an ML model of a learned potential predicts that amorphous Ge30As26S31Se13 has a density (d) of 3.81 g cm⁻³.
an ML model of a learned potential gives amorphous Si37Ge10Se53 a density (d) of 3.41 g cm⁻³.
an ML model of a learned potential predicts that a-(SiO2)0.757(Ta2O5)0.183(MgO)0.059 has a density (d) of 3.77 g cm⁻³.
an ML model of a learned potential gives amorphous Si43Ta30Mg27 oxide a density (d) of 4.27 g cm⁻³.
an ML model of a learned potential gives a-(Al2O3)0.348(SiO2)0.478(Y2O3)0.101(TiO2)0.072 a density (d) of 3.01 g cm⁻³.
an ML model of a learned potential predicts that a-(SiO2)0.726(Al2O3)0.185(Y2O3)0.089 has a density (d) of 2.77 g cm⁻³.
an ML model of a learned potential gives a-Si0.75La0.25O1.41N0.31 a density (d) of 3.56 g cm⁻³.
an ML model of a learned potential predicts that a-Ga8Ge36Te56 (at.%) has a density (d) of 5.35 g cm⁻³.
an ML model of a learned potential gives a-(MgO)0.54(SiO2)0.46 a density (d) of 2.66 g cm⁻³.
an ML model of a learned potential gives a-Si0.61La0.29Y0.1O1.31N0.33 a density (d) of 4.13 g cm⁻³.
an ML model of a learned potential gives a-(Al2O3)0.37(GeO2)0.63 a density (d) of 3.32 g cm⁻³.
an ML model of a learned potential predicts that a-Si12Sb8Te56Se24 (at.%) has a density (d) of 4.92 g cm⁻³.
an ML model of a learned potential gives a-(Ga2O3)0.371(TiO2)0.485(La2O3)0.144 a density (d) of 4.85 g cm⁻³.
an ML model of a learned potential predicts that amorphous Sb79Sc11Al10 oxynitride with 34% N has a density (d) of 5.01 g cm⁻³.
an ML model of a learned potential gives amorphous Sb74Al26 oxide a density (d) of 4.18 g cm⁻³.
an ML model of a learned potential gives amorphous Si67Sc33 oxynitride with 23% N a density (d) of 2.89 g cm⁻³.
an ML model of a learned potential gives amorphous As15Ge7Te78 a density (d) of 5.54 g cm⁻³.
an ML model of a learned potential gives a-Si22Sb26S52 (at.%) a density (d) of 2.89 g cm⁻³.
an ML model of a learned potential predicts that a-Ga14As6Sb34S46 (at.%) has a density (d) of 4.42 g cm⁻³.
an ML model of a learned potential predicts that a-Ge26Si20S54 (at.%) has a density (d) of 2.51 g cm⁻³.
an ML model of a learned potential gives amorphous Si85Mg11Sc4 oxide a density (d) of 2.28 g cm⁻³.
an ML model of a learned potential predicts that amorphous Sb54Y46 oxynitride with 15% N has a density (d) of 5.11 g cm⁻³.
an ML model of a learned potential gives a-Si0.54Y0.32Sc0.14O1.22N0.37 a density (d) of 3.68 g cm⁻³.
an ML model of a learned potential gives amorphous Sb14Ge33Se53 a density (d) of 4.79 g cm⁻³.